Machine-learning estimates, not calculations

| Formula | System | Theory | Binding energy of the 0 complex [eV] |
|---|---|---|---|
| beta-Ga2O3 | Cl_O-N_i pair | ML-HSE06 | 0.6 |